Estimates, from a fitted model

"HoSeO4","ML-estimated static permittivity","12.2"
"Hf1 O7 Sb2","ML-estimated static permittivity","18.7"